| compound | theory | remark | EWF [eV] |
|---|---|---|---|
| largely disordered Pt₃Cr deposited on amorphous alumina, with 7 O/nm² at the interface | ML-r²SCAN | a learned potential made the glass; this method failed a lab check | 6.33 |
| Rh₃Y deposited on amorphous zirconia | ML-r²SCAN | a learned potential made the glass; this method failed a lab check | 4.12 |
| crystalline W₃Al deposited on amorphous hafnium silicate, with 4.5 O/nm² at the interface | ML-r²SCAN | a learned potential made the glass; this method failed a lab check | 4.50 |
| LaTl deposited on amorphous zirconia | ML-r²SCAN | a learned potential made the glass; this method failed a lab check | 3.57 |